compound; space group; system; functional; result
Li1 O3 Ta1(11-20); R3c, No. 161; -; an ML model of the study of adsorption in HSE06+D4 (starting from r²SCAN's structures); HSE06-D4 E_ad of O 2.4 eV
Ag1 Au5 Sr6(130); Cmmm, No. 65; -; ML-RPBE; DFT-RPBE adsorption energy E_ads of O -0.8 eV
TbPt2Ge2; I4/mmm; (103) surface; an ML model of the study of adsorption in HSE06+D4 (starting from r²SCAN's structures); HSE06-D4 E_ad of H -0.1 eV
Al1 Cu3(101); P4/mmm, No. 123; -; ML-RPBE; DFT-RPBE adsorption energy E_ads of H -0.1 eV
Hf4 Os3 Re1(110); Im-3m, No. 229; -; an ML model of the study of adsorption in HSE06 (starting from r²SCAN's structures); E_ad of S using HSE06 -3.4 eV
V8Ga4CN3; P-3m1; (10-12) surface; an ML model of the study of adsorption in HSE06 (starting from r²SCAN's structures); E_ad of Cl using HSE06 -2.1 eV
Sc4Os7Ge6; Im-3m; (110) surface; ML-RPBE; DFT-RPBE adsorption energy E_ads of H -0.9 eV
Ga5 Re1 Ru6(010); Cmmm, No. 65; -; an ML model of the study of adsorption in HSE06+D4 (starting from r²SCAN's structures); adsorption energy E_ads of OH calculated using HSE06 with the D4 dispersion correction -0.1 eV